According to ML-r2SCAN, BaMg3FeF11 in R3 has an atomization energy per atom of 4.95 eV per atom. According to ML-r2SCAN, EuPtH3 in Pm-3m has an absorption cross section per unit volume of a small sphere in water from 700 to 1350 nm of 16.3 μm²/μm³. At the ML-r2SCAN level, Sc2TaRh5N2 in I4_1md shows an interband ε_2 at 3 eV of 15.5. According to ML-r2SCAN, LiMgAlTeO6 in R3 has a magnetic moment per atom of 0.000 μB per atom. At the ML-r2SCAN+U level, the (01-12) surface of CoTcF6 in R-3 shows an isotropic part of the surface stress tensor (positive for tension) of 0.29 N/m. At the ML-r2SCAN shifted to the HSE06 gap level, La3NS3 in Pnma shows a birefringence (λ = 589 nm) of 0.038. At the ML-r2SCAN level, Mg2MoO4(SO3) in P2_1 shows a maximum e_33 over all directions of 0.43 C/m². According to ML-r2SCAN, Pt5Mo4Au in P4/mmm has a C12 of 111 GPa.